Estimated by a model fitted to DFT

1. beta-Si3N4 (P63/m), Na_Si substitutional defect directly beside the Sn-on-Si substitution: surrogate HSE06 binding energy (attraction positive) for Na_Si(0) + Sn_Si(0) → Na_Si–Sn_Si(0) 0.34 eV
2. zinc-blende InP, Ga-on-P substitution adjacent to H at an interstitial site: estimated HSE06 binding energy (positive if they attract) (between neutral defects) 1.63 eV
3. α-Al2O3 (R-3c), complex of the Fe_Al substitutional defect and O occupying one Al site at nearest-neighbour separation: estimated HSE06 energy released by the reaction Fe_Al(0) + O_Al(-1) → Fe_Al–O_Al(-1) 0.98 eV
4. hexagonal La2O3 (P-3m1), C on La's site next to interstitial Cl: ML-predicted HSE06 association energy for C_La(+1) + Cl_i(-1) → C_La–Cl_i(0) 1.74 eV
5. InGaZnO4 (P2/m), interstitial vanadium atom paired with an interstitial H atom, ordered alloy structure: surrogate DFT-HSE06 binding energy of the complex ((H_i-vanadium_i) (q = +1) formed from H_i (q = +1) + vanadium_i (q = 0), positive = bound) 0.36 eV
6. baddeleyite-type HfO2, substitutional Si on the Hf site next to one Te atom in place of a host O atom: surrogate HSE06 binding energy for E_F pinned at the conduction band's bottom 1.32 eV
7. bulk 2H-MoS2, Ga-on-Mo substitution directly beside Mn substituting for Mo: ML-predicted HSE06 binding energy (positive if they attract) (Fermi level at the conduction band's bottom) -0.34 eV
8. beta-Ga2O3 (C2/m), nearest-neighbor pair of tin at a gallium site and silicon on the oxygen site: ML-predicted HSE06 pair binding energy (Si_O(0) + Sn_Ga(+1) → Si_O–Sn_Ga(+1)) 0.23 eV
9. α-quartz SiO2, Li on Si's site next to interstitial K: surrogate HSE06 binding energy of the complex formed via Li_Si(-3) + K_i(+1) → Li_Si–K_i(-2) 3.51 eV
10. quartz-type GeO2, Al_Ge substitutional defect next to one Mg atom in place of a host Ge atom: ML-predicted HSE06 binding energy (positive if they attract) (Al_Ge(-1) + Mg_Ge(-2) → Al_Ge–Mg_Ge(-3)) -1.64 eV
11. 4H-SiC (P63mc), Ga atom occupying a Si site paired with Pt substituting for C: ML-predicted HSE06 binding energy of the 0 complex 1.11 eV
12. cubic diamond (C), N_i defect directly beside the Ni interstitial: surrogate HSE06 binding energy of the complex formed via N_i(-1) + Ni_i(0) → N_i–Ni_i(-1) 2.14 eV